Machine-learning estimates for known or invented materials (not first-principles results):

We ran ML-DFT (r2SCAN) on the (01-12) Al3Fe8InNi12 surface [P-3m1, no. 164] and found that its surface energy is 2.03 J/m2.
We ran ML-DFT (PBEsol) on a neutral Ga vacancy in Bi2GaTe [Cmcm] (Ga-rich) and found that its formation energy is 0.43 eV.
When Mg3N5PSi [P2_1, no. 4] is calculated with ML-r²SCAN+rVV10, the electron effective mass is 0.41 m_e.
We ran ML-DFT (r2SCAN) on ZrRu2 on O-terminated diamond(111) and found that its interface energy is -4.30 J/m².
We ran ML-DFT (r2SCAN) on the AlGaN2(000-1)–NbRh interface and found that its interface energy is 0.54 J/m².
When AcCoCsSe9Th3 [Cc, no. 9] is calculated with ML-r²SCAN+rVV10, the hole mass is 3.08 m_e.
When the 6H-SiC(000-1)–NiZn interface is calculated with ML-r²SCAN with HSE06 band edges (remark: this method failed a lab check), the electron barrier is 0.98 eV.
We ran an ML model of a learned potential on a-Ge0.26As0.08S0.66 and found that its density is 2.50 g/cm³.